Estimates only: a machine-learned model predicted what each named method would give, and no value below is a calculation or measurement. Some random noise has been added.

Method: ML-HSE06; property: association energy (energy released on pairing, with all species neutral); structure: one S atom in an interstitial position and substitutional Nb on the Ge site on neighbouring sites in germanium; value: 1.6 eV.
As for a complex of interstitial Nb and the Li_i defect at nearest-neighbour separation in SiGe, ordered as zinc blende (the real alloy is random), the defect binding energy (pair and separate parts all uncharged, positive means bound) with ML-HSE06 comes out at about 0.9 eV.
According to ML-HSE06, the pairwise binding energy for interstitial Hf immediately neighbouring one O atom in place of a host Ge atom in SiGe (remark: all defects neutral) equals about 2.93 eV.
The ML-HSE06 data give the trap binding energy (last interstitial only, all species neutral, positive if trapped) for the defect in germanium made by adding an extra Au atom between lattice sites to a dopant-vacancy complex of composition Se2V as about 3.3 eV.
Next is the complex formed when an extra Pt atom between lattice sites joins a dopant-vacancy complex of composition Zn2V in Si, where ML-HSE06 puts the incremental binding energy (separate cluster and interstitial minus the combined complex, all neutral) at 3.71 eV.
Within the ML-HSE06 approximation, the incremental interstitial binding energy for an interstitial Mn atom added to the B3V cluster in Ge (Fd-3m) (remark: all defects neutral) takes the value about 3.9 eV.
If ML-HSE06 is used for a cluster of one N and two S substituted next to a vacancy in silicon, the resulting overall cluster binding energy (all species neutral, positive when more stable than the fully separated parts) is 7.88 eV.
With ML-HSE06, the neutral-interstitial binding energy for silicon containing a single Al interstitial attached to the dopant-decorated vacancy As3V is 4.74 eV.
